Machine-learning estimates, not calculations

With ML-r2SCAN+rVV10, we obtain for the I4$_{1}$22 CdAs$_{2}$(100)/P2$_{1}$ Te$_{2}$O$_{5}$(10$\bar{1}$) interface a work of separation of 1.27 J/m².
Calculations on the Fddd TiGe$_{2}$(010)/I4/mmm In(101) interface with ML-r2SCAN+rVV10 yield a work of separation of 1.38 J/m².
With ML-r2SCAN+rVV10, we obtain for the Fm$\bar{3}$m NaCl(100)/P$\bar{4}$3m Cu$_{3}$TaTe$_{4}$(100) interface a work of separation of 0.38 J/m².
With ML-r2SCAN+rVV10, we obtain for the R$\bar{3}$m As(0001)/R$\bar{3}$m Sr$_{2}$NBr(0001) interface (remark: this method failed a lab check: work of separation) a work of separation of 0.23 J/m².
Calculations on the P4$_{2}$/m PdS(001)/Pm$\bar{3}$m KZnF$_{3}$(100) interface with ML-r2SCAN+rVV10 yield a work of separation of 0.69 J/m².
Calculations on the P6/mmm TaB$_{2}$(10$\bar{1}$1)/P$\bar{3}$m1 Ta$_{2}$C(10$\bar{1}$0) interface with ML-r2SCAN+rVV10 yield a work of separation of 4.8 J/m².
With ML-r2SCAN+rVV10, we obtain for the P6$_{3}$/mmc Mg(10$\bar{1}$1)/Fm$\bar{3}$m Pd(100) interface a work of separation of 3.86 J/m².
Calculations on the P6$_{3}$/mmc Lu(0001)/P3$_{1}$21 BaZnO$_{2}$(10$\bar{1}$0) interface with ML-r2SCAN+rVV10 (remark: this method failed a lab check: work of separation) yield a work of separation of 3.51 J/m².
Calculations on the Pm$\bar{3}$m SmRh(111)/Fm$\bar{3}$m TbTe(100) interface with ML-r2SCAN+rVV10 yield a work of separation of 1.66 J/m².
With ML-r2SCAN+rVV10, we obtain for the Fm$\bar{3}$m NbN(100)/Pnma AlO$_{2}$H(100) interface (remark: this method failed a lab check: work of separation) a work of separation of 0.57 J/m².
With ML-r2SCAN+rVV10, we obtain for the P6$_{3}$/mmc Re(0001)/I4/mcm Hf$_{2}$Ge(112) interface a work of separation of 4.08 J/m².
With ML-r2SCAN+rVV10, we obtain for the Pm$\bar{3}$m LaCd(110)/Pm$\bar{3}$m ZrIr$_{3}$(111) interface a work of separation of 3.27 J/m².
With ML-r2SCAN+rVV10, we obtain for the P6/mmm ZrB$_{2}$(10$\bar{1}$1)/I$\bar{4}$2d SiO$_{2}$(101) interface (remark: this method failed a lab check: work of separation) a work of separation of 2.35 J/m².
Calculations on P6/mmm YbSi2(11-21) on Pm-3m SrHg(100) with ML-r2SCAN+rVV10 yield a work of separation of 1.7 J/m².
Calculations on the Fm$\bar{3}$m Cu(100)/I4/mmm Pt$_{2}$Si(101) interface with ML-r2SCAN+rVV10 yield a work of separation of 2.92 J/m².
Calculations on the I4$_{1}$/amd Sn(101)/Pnma Ca$_{2}$Sn(100) interface with ML-r2SCAN+rVV10 (remark: this method failed a lab check: work of separation) yield a work of separation of 1.32 J/m².
Calculations on the R3m ZrCl$_{2}$(0001)/P2/c ZnWO$_{4}$(110) interface with ML-r2SCAN+rVV10 yield a work of separation of 0.33 J/m².
Calculations on the Pm$\bar{3}$m NbO(100)/P$\bar{6}$m2 WC(10$\bar{1}$1) interface with ML-r2SCAN+rVV10 yield a work of separation of 4.44 J/m².
With ML-r2SCAN+rVV10, we obtain for the Pm$\bar{3}$m VIr$_{3}$(111)/R$\bar{3}$m CaCN$_{2}$(01$\bar{1}$2) interface (remark: this method failed a lab check: work of separation) a work of separation of 1 J/m².
With ML-r2SCAN+rVV10, we obtain for the P6$_{3}$mc AlN(11$\bar{2}$0)/P6$_{3}$mc ZnO(10$\bar{1}$0) interface a work of separation of 2.21 J/m².
With ML-r2SCAN+rVV10, we obtain for the P4/nmm LaCuOS(101)/R$\bar{3}$m RbLuSe$_{2}$(10$\bar{1}$4) interface a work of separation of 1.08 J/m².
Calculations on the Pm$\bar{3}$m BaNbO$_{3}$(110)/Pnma ZrGe(001) interface with ML-r2SCAN+rVV10 yield a work of separation of 1.17 J/m².
With ML-r2SCAN+rVV10, we obtain for the I$\bar{4}$ Zr$_{3}$Te(100)/Fm$\bar{3}$m MgSe(100) interface (remark: this method failed a lab check: work of separation) a work of separation of 1.29 J/m².
With ML-r2SCAN+rVV10, we obtain for an Y(0001)/orthorhombic perovskite-structured LaScO$_{3}$(010) stack (remark: this method failed a lab check: a work of adhesion's change between two substrates) a work of separation of 2.31 J/m².